Wherever a method is named below, the value is a machine-learned estimate of what it would give, not a calculation or measurement. Some random noise has been added.

Note on Ge containing Cu at an interstitial site attached to the Zn3V cluster (remark: all defects neutral): stepwise interstitial binding energy with ML-HSE06 is 2.0 eV.
Modelling the Nb-on-Si substitution in the first coordination shell of Li on the Ge sublattice in SiGe, ordered as zinc blende (the real alloy is random) with ML-HSE06, one finds that the pair binding energy (energy of the isolated neutral defects minus that of the neutral pair) is 3.5 eV.
In the ML-HSE06 description of the Ti_i defect paired with an interstitial Pd atom at nearest-neighbour distance in Ge, the binding energy (separated minus paired, all defects neutral) is 1.44 eV.
Question: For a single vanadium interstitial with a substitutional F atom as its nearest neighbour in Si (Fd-3m), what is the pair stabilization energy (energy saved by combining two neutral defects into a neutral complex) in ML-HSE06? Answer: 2.7 eV.
Note that the ML-HSE06 pair binding energy for the Zr_Si substitutional defect with the La-on-Si substitution as its nearest neighbour in SiGe, ordered as zinc blende (the real alloy is random) (remark: all defects neutral) is about 1.9 eV.
The ML-HSE06 result for the neutral-pair binding energy (positive when the pair is more stable than its separate neutral parts) of one Ru atom in an interstitial position and the Cr_Si substitutional defect in adjacent positions in the SiGe, ordered as zinc blende (the real alloy is random) lattice is 1.8 eV.
In the ML-HSE06 description of Fe substituting for Si next to the Hf interstitial in SiGe (F-43m) (remark: all defects neutral), the pairwise binding energy is about 2.2 eV.
Estimated total binding energy (neutral cluster relative to all its separate neutral parts, positive if bound) for the vacancy-dopant cluster Ga2B2V in Si (Fd-3m) (ML-HSE06): 3.6 eV.
For silicon containing an interstitial Cu atom attached to a monovacancy with two S substituted in its first shell, the trapping energy (energy released when the neutral cluster binds one more neutral interstitial) at the ML-HSE06 level of theory is 2.5 eV.
According to ML-HSE06, the neutral binding energy (referenced to the two isolated neutral defects, positive if pairing is favoured) for a defect pair in Si with Mo on a host lattice site next to S on the Si sublattice equals 2.0 eV.
